Estimates, from a fitted model

For each compound: ML-estimated heat of formation [eV/at.]; ML-estimated Young modulus [gigapascals]; ML-estimated volume per atom [Å³]
NaC3, 0.16 50 14.3
Li2Rb2Se3, -1.2 25.6 28
K2NaYBr6, -2.1 20.5 34
Zn50N2, -0.03 106 15.0
YGa1.95Al0.05 (space group P6/mmm, #191), -0.70 134 21
Hf3Rb2I14, -1.2 15.1 42
Cu(LaO)2, -2.5 101 18.8
Sr20S4O6I10NF7, -2.8 56 26
LuTm2, -0.11 72 30
Cu3C, 0.35 138 11.3
CrMo, 0.01 300 13.7
KZnN, -0.19 93 17.2
gallium(III) hydride, 0.17 19.5 13.2
Mn4Si, -0.21 208 12.0
P2Te3, 0.04 43.6 27
YKO2, -3.1 139 15.9